ML-DFT (r2SCAN) predicts that Sn2AlBa3O9(01-13) (No. 164) has a work function of 5.66 eV.

ML-r2SCAN+rVV10 predicts that TlAu2Nb3C2 (No. 156) has a shear modulus of 64 GPa.